Crystal; Space group; Method; Result
TiV2Rh; Immm, no. 71; ML-r2SCAN; shear modulus 91 GPa
RbAu2Sn; Pnma, no. 62; ML-r2SCAN; shear modulus 13.8 GPa
PbTiO3; Fd-3m, no. 227; ML-HSE06; estimated band gap E_g 2.91 eV
TaSnTeLa6; Pc, no. 7; ML-HSE06; estimated band gap E_g 0.00 eV